# Approximate values from a learned model for real and hypothetical materials (not calculations)

Task: estimate the ML-r2SCAN result for the orthorhombic MoRuP (112) surface.
Answer: E_vac − EF 4.56 eV

Q: What does ML-r2SCAN give for the Ba4La21Pd14Rh21Au3 (001) surface [Pm, no. 6]?
A: The surface energy per unit area is 0.48 J/m².

Task: estimate the ML-PBEsol result for SrSc5Co3Pt6Au [P2_1/m, no. 11].
Answer: bulk resistivity at room temperature 34.9 μΩ·cm

Task: estimate the ML-r2SCAN result for amorphous Ti66Ga19Hf15 oxide (remark: a learned potential made the glass).
Answer: static dielectric constant ε0 24.0

Task: estimate the ML-r2SCANh result for Lu2Mo2WO12 [P3m1] (remark: without LO-TO splitting).
Answer: highest-frequency Γ mode without LO–TO splitting 1042 1/cm

Q: What does ML-r2SCAN+rVV10 give for amorphous As18Si58Se24 (remark: a learned potential made the glass)?
A: The Young's modulus is 51.9 GPa.

Q: What does ML-r2SCAN+rVV10 give for TlNdTe2 [R-3m, no. 166]?
A: The electron effective mass is 0.60 m0.

Task: estimate the ML-r2SCAN result for CoIr16Si15 [Cm, no. 8].
Answer: plasma frequency 2.60 eV

Q: What does ML-r2SCAN give for Au5Al [Cmmm, no. 65]?
A: The bulk modulus is 149 GPa.

Task: estimate the ML-r2SCAN result for the Y3Au4Ge4 (121) surface [Immm, no. 71].
Answer: E_vac − EF 4.12 eV

Q: What does ML-r2SCAN+rVV10 with HSE06 band edges give for monolayer ZrNCl on TiS2 (remark: this method failed a lab check)?
A: The φBn is 1.37 eV.

Q: What does ML-r2SCAN+rVV10 with HSE06 band edges give for Ba2Nb5O9 (001) on top of MgTe2O5 (001) (remark: this method failed a lab check)?
A: The φBn is 1.23 eV.